Surrogate-model predictions

Compound; System; Method; Remark; +2/+1 ionization level above the VBM [eV]
cubic diamond (C); nearest-neighbour configuration of interstitial C and the O_C substitutional defect; ML-HSE06; shallow levels aren't counted; 0.31